Machine-learning estimates, not calculations

CoAl(110) on Sr-terminated SrHfO3(010) (orthorhombic perovskite type)
functional: ML-estimated r2SCAN+rVV10
remark: this method failed a lab check: a work of adhesion's change between two substrates
interfacial cleavage energy: 0.95 J/m²

SrHg(110) [Pm-3m] grown on PdGa(110) [P213]
functional: ML-estimated r2SCAN+rVV10
work of separation (WoS): 2.13 J/m²

HfGe2(010) [Cmcm] grown on RbSmO2(0001) [R-3m]
functional: ML-estimated r2SCAN+rVV10
remark: this method failed a lab check: work of separation
work of separation (WoS): 0.45 J/m²

CuInSe2(101) [I-42d] grown on Ge(100) [Fd-3m]
functional: ML-estimated r2SCAN+rVV10
work of separation (WoS): 1.01 J/m²

Fm-3m LaSe(100) on I4/m Hf5Te4(110)
functional: ML-estimated r2SCAN+rVV10
work of separation (WoS): 0.84 J/m²

Ag(100) [Fm-3m] grown on Bi12GeO20(110) [I23]
functional: ML-estimated r2SCAN+rVV10
remark: this method failed a lab check: work of separation
work of separation (WoS): 0.68 J/m²

Cu6Sn5(110) [C2/c] grown on TaNi3(100) [Pmmn]
functional: ML-estimated r2SCAN+rVV10
work of separation (WoS): 2.93 J/m²

FeNi(001) [P4/mmm] grown on SiSe2(110) [Ibam]
functional: ML-estimated r2SCAN+rVV10
remark: this method failed a lab check: work of separation
work of separation (WoS): 0.7 J/m²

LuMg(111) [Pm-3m] grown on Ca2Sn(100) [Pnma]
functional: ML-estimated r2SCAN+rVV10
remark: this method failed a lab check: work of separation
work of separation (WoS): 1.61 J/m²

CuAu3(110) [Pm-3m] grown on Sb2AsS2(20-1) [C2/m]
functional: ML-estimated r2SCAN+rVV10
remark: this method failed a lab check: work of separation
work of separation (WoS): 1.08 J/m²

Rh(111) [Fm-3m] grown on SrSn(001) [Cmcm]
functional: ML-estimated r2SCAN+rVV10
work of separation (WoS): 2.41 J/m²

Hf(0001) on BaO-terminated BaTiO3(001) (cubic perovskite type)
functional: ML-estimated r2SCAN+rVV10
remark: this method failed a lab check: a work of adhesion's change between two substrates
interfacial cleavage energy: 1.41 J/m²

NbN(100) [Fm-3m] grown on NaCl(110) [Fm-3m]
functional: ML-estimated r2SCAN+rVV10
remark: this method failed a lab check: work of separation
work of separation (WoS): 0.44 J/m²

C(100) [Fd-3m] grown on AlAs(100) [F-43m]
functional: ML-estimated r2SCAN+rVV10
work of separation (WoS): 2.76 J/m²

LaMg2(100) [Fd-3m] grown on RbN3(001) [I4/mcm]
functional: ML-estimated r2SCAN+rVV10
remark: this method failed a lab check: work of separation
work of separation (WoS): 0.8 J/m²

Pm-3m Fe4N(110) on P42/mnm MoO2(101)
functional: ML-estimated r2SCAN+rVV10
work of separation (WoS): 2.34 J/m²

Immm Sr2PdO3(001) on Fm-3m CaO(100)
functional: ML-estimated r2SCAN+rVV10
work of separation (WoS): 1.1 J/m²

Pd(100) [Fm-3m] grown on Y3Ge4(001) [Cmcm]
functional: ML-estimated r2SCAN+rVV10
work of separation (WoS): 3.71 J/m²

NiSb2(101) [Pnnm] grown on ZnIn2Te4(100) [I-4]
functional: ML-estimated r2SCAN+rVV10
remark: this method failed a lab check: work of separation
work of separation (WoS): 0.6 J/m²

CoSi(110) [P213] grown on Cu2GeS3(010) [Cc]
functional: ML-estimated r2SCAN+rVV10
remark: this method failed a lab check: work of separation
work of separation (WoS): 1.36 J/m²

In(110) [I4/mmm] grown on CuAu(001) [P4/mmm]
functional: ML-estimated r2SCAN+rVV10
work of separation (WoS): 2.41 J/m²

Pt2Si(100) [I4/mmm] grown on LaOF(001) [P4/nmm]
functional: ML-estimated r2SCAN+rVV10
remark: this method failed a lab check: work of separation
work of separation (WoS): 0.85 J/m²

Y5Ge3(10-10) [P63/mcm] grown on PbSe(110) [Fm-3m]
functional: ML-estimated r2SCAN+rVV10
remark: this method failed a lab check: work of separation
work of separation (WoS): 1.96 J/m²

Cu6Sn5(100) [C2/c] grown on La2Pd2O5(111) [P42/m]
functional: ML-estimated r2SCAN+rVV10
remark: this method failed a lab check: work of separation
work of separation (WoS): 1.67 J/m²